Surrogate-model predictions

| Crystal | Functional | Remark | Separation work [J/m2] |
|---|---|---|---|
| Cu2O(111) (Pn-3m) covered by TbTe(100) (Fm-3m) | estimated r2SCAN+rVV10 | this method failed a lab check: work of separation | 1.77 |
| BaZrN2(001) (P4/nmm) covered by AlAs(110) (F-43m) | estimated r2SCAN+rVV10 | - | 0.66 |
| CuAlO2(11-20) (R-3m) covered by InGaN2(010) (Pmc21) [wurtzite (10-10)] | estimated r2SCAN+rVV10 | - | 1.42 |
| BaTiO3(010) (Amm2) covered by CrB4(100) (Pnnm) | estimated r2SCAN+rVV10 | this method failed a lab check: work of separation | 2.4 |
| Al(111) (Fm-3m) covered by Nb5Se4(100) (I4/m) | estimated r2SCAN+rVV10 | - | 0.61 |
| YB4(100) (P4/mbm) covered by CaAg(010) (Cmcm) | estimated r2SCAN+rVV10 | - | 1.94 |
| K2Te(111) (Fm-3m) covered by FeAs2(010) (Pnnm) | estimated r2SCAN+rVV10 | - | 0.33 |
| P4/nmm PaAs2(001) on C2/m ZnV2O6(001) | estimated r2SCAN+rVV10 | this method failed a lab check: work of separation | 1.23 |
| Co2AlSi2(0001) (P-3m1) covered by Ti5Si4(001) (P41212) | estimated r2SCAN+rVV10 | - | 3.36 |
| FePd(101) (P4/mmm) covered by PtSn(10-11) (P63/mmc) | estimated r2SCAN+rVV10 | - | 2.68 |
| NaTmS2(0001) (R-3m) covered by Sr2NBr(0001) (R-3m) | estimated r2SCAN+rVV10 | - | 0.3 |
| Pm-3m TiIr3(111) on P63/m Ti3Se4(10-10) | estimated r2SCAN+rVV10 | - | 2.34 |
| LiI(110) (Fm-3m) covered by Al(110) (Fm-3m) | estimated r2SCAN+rVV10 | this method failed a lab check: work of separation | 0.3 |
| Tb2O2Te(102) (I4/mmm) covered by Mn2Au(110) (I4/mmm) | estimated r2SCAN+rVV10 | this method failed a lab check: work of separation | 1.2 |
| P63/mmc TiSe(10-10) on I4/mcm W5Si3(100) | estimated r2SCAN+rVV10 | - | 1.46 |
| LuTaO4(010) (P2/c) covered by NiB(010) (Cmcm) | estimated r2SCAN+rVV10 | this method failed a lab check: work of separation | 0.52 |